ML estimates.

Nb2Rh2GaSb in I-42d by ML-r2SCAN shifted to the HSE06 gap -> direct absorption edge (α = 1 μm⁻¹) 1.20 eV
Cs2RbInO3 in C2/m by ML-r2SCAN with spin–orbit coupling -> conduction band spin splitting parameter αc 0.0000 eV Å